Machine-learning estimates, not calculations

compound  method  remark  work of separation [J/m²]
NiAl(110) on V2O5(001) (shcherbinaite structure)  ML-estimated r²SCAN+rVV10  this method failed a lab check: a work of adhesion's change between two substrates  1.4
face-centered cubic silver(110) covered by AlB2-type ThNi2(10-10)  ML-estimated r²SCAN+rVV10  -  3.2
cubic cesium auride (110) covered by hexagonal cobalt(10-11)  ML-estimated r²SCAN+rVV10  this method failed a lab check: work of separation  1.3
I41/amd YPO4(100) on Fm-3m Rb2SnCl6(111)  ML-estimated r²SCAN+rVV10  -  0.6
trigonal beryllium fluoride (10-10) covered by cubic TbHg(111)  ML-estimated r²SCAN+rVV10  this method failed a lab check: work of separation  1.3
hexagonal Nb4AlC3(0001) covered by tetragonal niobium arsenide (101)  ML-estimated r²SCAN+rVV10  -  3.7
cubic sodium bromide (110) covered by titanium dioxide (101) (I41/amd)  ML-estimated r²SCAN+rVV10  -  0.4
Pm-3m LuMg(100) on Fd-3m YRh2(110)  ML-estimated r²SCAN+rVV10  -  4.4
fcc gold(100) covered by cubic ZrRh3(111)  ML-estimated r²SCAN+rVV10  -  3.4
orthorhombic Ru5Si3(010) covered by antifluorite diiridium phosphide (111)  ML-estimated r²SCAN+rVV10  -  3.8
fcc gold(111) covered by fcc rhodium(110)  ML-estimated r²SCAN+rVV10  -  3.1
cubic germanium(100) covered by orthorhombic IrGe(011)  ML-estimated r²SCAN+rVV10  this method failed a lab check: work of separation  2